Estimates, from a fitted model

Columns: ML-estimated elastic constant C12 [GPa]; ML-estimated bulk modulus [GPa]; ML-estimated total thermal conductivity [W/(m K)]
Tm₃S: 38.4 69 7.5
YCl2.76Br0.24: 13.8 21 1.47
Yb₀.₈₅Pr₀.₁₅: 14.9 17 1.14
TaMo: 163 230 114
InCO3: 98 100 4.94
PdAu₄: 159 170 198
Si₀.₉₇Ge₀.₀₃: 58 90 48.5
O₀.₉S₀.₁: 6.6 6.7 2.12
SrK₂NiBr₆O₁₂: 20.1 25 1.15
Se0.9975B0.0025: 6.5 14 1.38
Zr₂Tb₂O₇: 106 170 1.95
double perovskite Cs₂NaBiBr₆: 10.5 17 0.321
Fe₀.₄₆Rh₀.₅₄: 167 200 47.7
Mo₃Sb₁.₃Te₅.₇: 35.6 43 3.28
Zn₀.₂Sr₀.₈F₂: 47.8 72 1.96
Cd₂Sn: 36.7 46 37.8
Pd₀.₆Ru₀.₄: 173 230 68
tetragonal La₁.₇₅Sr₀.₂₅CuO₄ (#139): 87 140 2.83
Fe0.43Ni0.57: 134 170 94
Zn(HS)2: 22.4 22 3.46
LuNi2B2O: 133 200 18.9
Sr(HO)2: 29.1 32 8.1
Fe₀.₁Zn₀.₉O: 124 140 10.3
Na16Ti2BAs8P: 16.6 27 1.20